Rough figures, taken from calculations and perturbed at random

When a pair made of a substitutional Te impurity and a substitutional Au impurity in Si-I is calculated with approximate HSE, the complex binding energy (p-type limit, E_F = E_v, positive = bound) is 0.68 eV.
When a pair made of an interstitial H atom and substitutional Mg on the In site in cubic InP (F-43m) is calculated with approximate HSE, the complex binding energy (neutral pair from neutral constituents, positive = bound) is 2.55 eV.
We ran approximate HSE on a pair made of an interstitial H atom and a vacancy on the Sc sublattice in C-type Sc₂O₃ (remark: the host may rearrange around v_Sc–H_i(+2); the host may rearrange around v_Sc–H_i(+1)) and found that its (+2/+1) charge transition level above the VBM is 0.34 eV.
We ran approximate HSE on Lu on Hf's site next to interstitial F in monoclinic HfO2 (P21/c) (remark: the host may rearrange around Lu_Hf–F_i(-1); Lu_Hf–F_i can rearrange into a lower defect) and found that its (-1/-2) charge transition level above the VBM is 2.36 eV.